Estimated by a model fitted to DFT

Re(10-10) [P6₃/mmc] deposited on SrGa₄(112) [I4/mmm]; surrogate r²SCAN+rVV10; W_sep: 2.91 J/m^2